# Surrogate-model predictions for materials that may not exist (not calculations)

With ML-r2SCAN, we obtain for tetragonal Ti4C3 (P4/mmm, #123) a bulk modulus of 207 GPa. Calculations on a-Ga18.7Sn16.8Sc1.1O63.4 with ML-r2SCAN (remark: a learned potential made the glass) yield a static dielectric constant of 13. With ML-r2SCAN+U+rVV10, we obtain for rhombohedral CoMn3O8 (R-3m, #166) (remark: without LO-TO splitting) a highest zone-center phonon frequency of 633 cm-1. With ML-r2SCAN, we obtain for rhombohedral Ba3CaAl2Si2S11 (R-3c, #167) a bulk modulus of 39 GPa. With ML-r2SCAN, quasi-harmonic to first order, we obtain for tetragonal NaO3 (I4/mcm, #140) a mean linear thermal expansion at 300 K by r2SCAN of 37 10⁻⁶/K. Calculations on Mg in Cu at 800 K with ML-r2SCAN yield a free energy of segregation to grain boundaries of -0.4 eV. Calculations on monoclinic Cu2HfTe2S (10-1) (C2/m, #12) (from the bulk band edges) with ML-HSE06 yield an ionization energy of 4.9 eV. Calculations on trigonal Zn4MnSe5 (P3m1, #156) with ML-r2SCAN and HSE06 yield an electronic permittivity of 5.9.